# Neural-network predictions for possibly hypothetical materials

| crystal | symmetry | method | direct absorption edge (α = 10 μm⁻¹) [eV] |
|---|---|---|---|
| Cs3InSb2 | Ibam | ML-r2SCAN+rVV10 shifted to the HSE06 gap | 1.89 |
| Ag2Al2CeS6 (silver aluminum cerium sulfide) | C2/m | ML-r2SCAN shifted to the HSE06 gap | 2.26 |
| Rb3SrPu2O9 (rubidium strontium plutonium oxide) | Cm | ML-r2SCAN shifted to the HSE06 gap | 3.03 |
| Cs2OF5 | P4/mmm | ML-r2SCAN+U shifted to the HSE06 gap | 3.69 |
| Sr2GeMnO6 | P2_1/c | ML-r2SCAN+U shifted to the HSE06 gap | 3.02 |
| C20H11F2TeO2 | P-1 | ML-r2SCAN+rVV10 shifted to the HSE06 gap | 2.07 |
| LaZn3S3 (lanthanum zinc sulfide) | R-3 | ML-r2SCAN shifted to the HSE06 gap | 1.66 |
| PdLiGeO4 | Imma | ML-r2SCAN shifted to the HSE06 gap | 2.77 |
| Cs3SbO3 | P213 | ML-r2SCAN+rVV10 shifted to the HSE06 gap | 4.36 |
| SrMg5Te6 | C2/m | ML-r2SCAN shifted to the HSE06 gap + SOC | 3.16 |
| Mo4GaAg2Cs3O16 | I-42d | ML-r2SCAN shifted to the HSE06 gap | 5.07 |
| Ag4CdP12 (silver cadmium phosphide) | P2_1/c | ML-r2SCAN shifted to the HSE06 gap | 2.23 |
| ZrY2O6 (zirconium yttrium oxide) | P-1 | ML-r2SCAN+U shifted to the HSE06 gap | 6.12 |
| CaMgNiWO6 | R-3m | ML-r2SCAN shifted to the HSE06 gap | 4.51 |
| SrAg2O2 (strontium silver oxide) | I4_1/amd | ML-r2SCAN shifted to the HSE06 gap | 3.59 |
| La2Al4CoN2O14 | P21/c | ML-r2SCAN+U shifted to the HSE06 gap | 4.95 |
| Gd2HfS5 | Pnma | ML-r2SCAN shifted to the HSE06 gap | 3.21 |
| CoSr6Ba2I3Br4F8 | P4mm | ML-r2SCAN+rVV10 shifted to the HSE06 gap | 4.79 |
| BiIn6Cd3Ba3F21 | P1 | ML-r2SCAN shifted to the HSE06 gap | 3.39 |
| calcium molybdate | P2_1/c | ML-r2SCAN shifted to the HSE06 gap | 5.87 |
| Mg16Ti7GeO32 | C2 | ML-r2SCAN shifted to the HSE06 gap | 5.48 |
| Rb2Pb3ThS6 (rubidium lead thorium sulfide) | C2/m | ML-r2SCAN+rVV10 shifted to the HSE06 gap | 3.48 |
| YThN2I | P-1 | ML-r2SCAN+rVV10 shifted to the HSE06 gap | 4.03 |
| HgK2ICl3 | Cm | ML-r2SCAN+rVV10 shifted to the HSE06 gap | 3.99 |